ML estimates for materials that may not exist (not first-principles results).

crystal, space group, functional, elastic tensor component C11 [GPa]
MnNSi2TcY2, Cm, ML-r2SCAN, 221
Pd2AgZn3, Cmmm, ML-r2SCAN, 193
Sr2Cu4Ge3Ag, P-4m2, ML-r2SCAN, 132
Cu4Ge4La2Th, P-6m2, ML-r2SCAN, 175
Au6Ca7Mg10Y5, P-4, ML-r2SCAN, 59
SiZr3, P4_2/n, ML-r2SCAN, 198
Au2BaNi5, Immm, ML-r2SCAN, 160
SrTa2V4, I4/mmm, ML-r2SCAN, 166
MgRh6V, P-6m2, ML-r2SCAN, 398
CoFeRuSi, F-43m, ML-r2SCAN, 336
SiTaZr, Pnma, ML-r2SCAN, 286
Ge2Mg3Mn4, C2/m, ML-r2SCAN, 117
Cl8H2PuRb, P-1, ML-r²SCAN+rVV10, 17
Cu3Te3Y, R-3, ML-r2SCAN, 88
AgGe2Se7Y3, P-1, ML-r²SCAN+rVV10, 78
BaCa3Si8, P-4m2, ML-r2SCAN, 103
AlCa2Cu4GaZn2, P3m1, ML-r2SCAN, 127
Fe2MnN, Fm-3m, ML-r2SCAN, 266
Mg2Mn3Pt, P6_3/mmc, ML-r2SCAN, 160
Al3In2Pd2PtRh4Sn6, Fm-3m, ML-r2SCAN, 177
Ca2La3Pt2, C2/m, ML-r2SCAN, 58
GdPdAl, P-62m, ML-r2SCAN, 140
GaRbSe3, P2_1/c, ML-r²SCAN+rVV10, 29
BaYAg2As2, P-3m1, ML-r2SCAN, 129
lanthanum chromite (LaCrO3), Ama2, ML-r2SCAN, 303
MgPtUZn16, Cmmm, ML-r2SCAN, 155
CaMgGe2O6, C2/c, ML-r2SCAN, 168
MoN6Zr3, Ia-3, ML-r2SCAN, 392
La5Sb4Te, Immm, ML-r²SCAN+rVV10, 118
As4Ca2Pd5Rh5, P1, ML-r2SCAN, 206
Nb5Ru6Ta10Zr3, P4/mmm, ML-r2SCAN, 337
CaPdSr, P2_1/c, ML-r2SCAN, 45